Estimates for ideal, clean interfaces

Within ML-predicted r²SCAN+rVV10, a film of cubic ZnS (110) on Na₂PtO₂ (010) is found to have a work of separation W_sep of 0.64 J/m^2.
a film of Ta₂GaC (0001) on Ta₂N (112̄1̄) was studied in ML-predicted r²SCAN+rVV10, where its work of separation W_sep equals 5.18 J/m^2.